Estimates, from a fitted model

For each compound: ML-estimated band gap [eV]; ML-estimated volume per atom V₀ [Å^3]; ML-estimated enthalpy of formation [eV/atom]; ML-estimated shear modulus G [GPa]
BaLi2Nb2O7 is 3.38 12.2 -2.9 65
CsPb0.87Sn0.13I3 is 1.59 46 -1.1 7.0
GaH9C3VOF3 is 3.59 9.8 -0.9 9.2
Tb4InS7 is 2.23 22 -2.0 34.3
AgIn0.9Fe0.1O2 is 2.63 14.2 -1.3 36.7
Cu0.8Co0.2CdGaF7 is 4.25 12.6 -2.5 28.1
Ga1.6Cr0.4O3 is 3.62 10.5 -2.3 83
Cr0.6Al1.4O3 is 4.12 9.1 -3.1 136